Machine-learning estimates, not calculations

compound & system & functional & remark & result \\
\hline
polar orthorhombic HfO2 & Sr_Hf-Fe_i complex & surrogate HSE06 & shallow levels aren't counted & -1/-2 level, VBM-referenced 4.01 eV \\
zinc-blende ZnS & substitutional Ti on the Zn site next to the Cu_i defect & estimated HSE06 & shallow levels aren't counted & +1/0 level, VBM-referenced 2.82 eV \\